Estimates for ideal, clean interfaces

Co2FeSi(111) (Fm-3m) deposited on Bi2O2S(021) (Pnnm) was studied in ML-predicted r2SCAN+rVV10 (remark: this method failed a lab check: work of separation), where its work of separation equals 1.91 J/m². Ni3Sn4(001) (C2/m) deposited on Gd3BiO3(100) (C2/m) was studied in ML-predicted r2SCAN+rVV10 (remark: this method failed a lab check: work of separation), where its work of separation equals 1.34 J/m². Within ML-predicted r2SCAN+rVV10, YbHg(110) (Pm-3m) deposited on Co2FeAl(110) (Fm-3m) is found to have a work of separation of 2.42 J/m². Within ML-predicted r2SCAN+rVV10, Y2BiO2(001) (I4/mmm) deposited on NiS(11-20) (R3m) is found to have a work of separation of 3.04 J/m². Pbcn FeAl3Si2(001) on Fm-3m ZrC(100) was studied in ML-predicted r2SCAN+rVV10, where its work of separation equals 2.39 J/m². RbH(110) (Fm-3m) deposited on MgWO4(110) (P2/c) was studied in ML-predicted r2SCAN+rVV10, where its work of separation equals 0.85 J/m². Within ML-predicted r2SCAN+rVV10, OsP2(001) (Pnnm) deposited on CuAlS2(101) (I-42d) is found to have a work of separation of 1.45 J/m². Within ML-predicted r2SCAN+rVV10, Os(10-10) (P6_3/mmc) deposited on FeB(210) (Pnma) is found to have a work of separation of 4.78 J/m².